Crystal & Symmetry & System & Theory & Result \\
\hline
N6 Ta3 Ti1 & P2$_{1}$/c & - & ML-r²SCAN+rVV10 & estimated band gap E$_{g}$ 0.0 eV \\
(01-12)-oriented B6 O12 Sr2 Zn1 surface & R-3c & from the bulk band edges & ML-r²SCAN & valence band maximum below the vacuum level 7.0 eV \\